Estimated by a model fitted to DFT

rhombohedral Bi(0001)/tetragonal TiGa3(001) interface | estimated r2SCAN+rVV10 | work of separation: 1.12 J/m²
rhombohedral LaAlO3(01-12)/cubic SrTiO3(100) interface | estimated r2SCAN+rVV10 | work of separation: 2.12 J/m²
hexagonal Pt2Ge(11-21)/fcc Au(111) interface | estimated r2SCAN+rVV10 | work of separation: 2.34 J/m²
hexagonal Ti(10-10)/TiO2(101) [I41/amd] interface | estimated r2SCAN+rVV10 (remark: this method failed a lab check: work of separation) | work of separation: 3.37 J/m²
antiperovskite Ti3AlN(110)/cubic MgAu(110) interface | estimated r2SCAN+rVV10 | work of separation: 2.79 J/m²
Pna21 CdP2(010) on R-3c TeO3(01-12) | estimated r2SCAN+rVV10 | work of separation: 2.16 J/m²
orthorhombic FeAl6(001)/cubic Cs2PbCl6(111) interface | estimated r2SCAN+rVV10 (remark: this method failed a lab check: work of separation) | work of separation: 1.88 J/m²
hcp Os(10-10)/bcc Mo(100) interface | estimated r2SCAN+rVV10 | work of separation: 5.91 J/m²